Estimated by a model fitted to DFT

## Pm-3m ScPt3(100) on Fd-3m MgIn2S4(100)
ML-predicted r2SCAN+rVV10 results
remark: this method failed a lab check: work of separation
work of separation W_sep: 1.9 J/m2

## Pm-3m Cu3Au(110) on I-43d Bi4Ge3O12(110)
ML-predicted r2SCAN+rVV10 results
remark: this method failed a lab check: work of separation
work of separation W_sep: 1.44 J/m2

## Pmmn RuB2(001) on P42/mnm RuO2(101)
ML-predicted r2SCAN+rVV10 results
work of separation W_sep: 3.14 J/m2

## P-3m1 Nd2O2Se(0001) on P-62m CaAgP(0001)
ML-predicted r2SCAN+rVV10 results
work of separation W_sep: 0.89 J/m2

## P-6m2 LiPd(10-11) on Fm-3m Co2FeAl(110)
ML-predicted r2SCAN+rVV10 results
work of separation W_sep: 2.83 J/m2

## tetragonal Co2B(101) on an orthorhombic Ca2SiO4(100) substrate
ML-predicted r2SCAN+rVV10 results
remark: this method failed a lab check: work of separation
work of separation W_sep: 1.15 J/m2

## Fm-3m Cs2TeCl6(110) on Pca21 HfO2(110)
ML-predicted r2SCAN+rVV10 results
work of separation W_sep: 0.44 J/m2

## Na(110) on RuO2(101) (rutile structure)
ML-predicted r2SCAN+rVV10 results
remark: this method has passed no lab check, and failed one on pairs that react
work of separation W_sep: 1.94 J/m2

## Pbcn Mo2C(010) on P4/mbm RbAlF4(100)
ML-predicted r2SCAN+rVV10 results
remark: this method failed a lab check: work of separation
work of separation W_sep: 0.87 J/m2

## cubic AcH2(111) on a tetragonal CuAu(101) substrate
ML-predicted r2SCAN+rVV10 results
work of separation W_sep: 2.08 J/m2

## cubic VN(100) on a trigonal BaMg2P2(10-11) substrate
ML-predicted r2SCAN+rVV10 results
remark: this method failed a lab check: work of separation
work of separation W_sep: 0.89 J/m2

## CaF2-type NiSi2(111) on a hexagonal Na3P(0001) substrate
ML-predicted r2SCAN+rVV10 results
remark: this method failed a lab check: work of separation
work of separation W_sep: 0.84 J/m2